Estimates, from a fitted model

Columns: ML-estimated bandgap [eV]; ML-estimated Debye temperature [kelvin]; ML-estimated modulus of elasticity [GPa]; ML-estimated volume per atom V₀ [Å³]
Li12 S24 Si6 Zn6: 3.96, 370, 57, 19.3
Lu0.4Yb0.6VO4: 3.66, 420, 150, 12.9
ScTlS1.94Ir0.06: 1.42, 250, 73, 23
Ti0.69Zr0.31Se3Sn: 0.69, 200, 46, 24
CsPrSe2: 2.92, 200, 52, 35
Mn1 Ni1 O7 Pb2 W1: 2.32, 290, 110, 13.2
Cs1 Hg1 S3 Tb1: 3.07, 180, 46, 28
F6 K4 Pt1: 3.43, 250, 39, 17.3
Ba1 S5 Tb2 Ti1: 1.05, 290, 90, 23
Al0.05In1.95CuTe4: 0.91, 180, 42, 32
Al1 As1 Se6 Zr1: 1.26, 200, 39, 25
CeTiO4: 2.91, 480, 190, 12.3
In2 Mg2 O5: 3.81, 480, 170, 11.9
Rb3HoAs2O8: 5.27, 300, 66, 17.2
Sr2In0.9Fe0.1SbO6: 3.40, 450, 170, 13.2
cubic Tb1.96Gd0.04Mn2O7 (space group No. 227): 1.81, 540, 250, 11.2
Ag0.8Cs0.2Cr2Se3: 0.87, 200, 61, 21
Li0.588Cu0.012Sn2As2: 0.71, 230, 55, 25
Er0.6Ce0.4ScO3: 3.39, 500, 220, 12.6
Bi1 Er4 In1 S9: 1.77, 260, 80, 22
As4 Ba3 Bi2 S16: 2.00, 200, 34, 26
Tl3Sb0.87Bi1.13Cl9: 2.74, 140, 23, 29
Ge1 Pr1 Rb1 Se4: 2.30, 170, 31, 30
RbCoPO4: 4.00, 340, 57, 15.4
Sc0.4Tm0.6VO4 (space group I41/amd): 3.53, 450, 140, 12.6
Cr5 O8 Tl1: 2.19, 490, 200, 11.0
Ga2SiGeS6: 2.83, 270, 49, 22
NaB0.95Nd0.05C4O8: 3.91, 350, 33, 12.3
orthorhombic Al1 Eu1 Te3 (space group No. 62): 1.11, 160, 36, 33
TiH4S2O10: 3.82, 400, 51, 10.7
Mg3 O14 P4 Sr1: 7.83, 570, 120, 11.6
CdSb0.25As0.75: 0.53, 200, 60, 25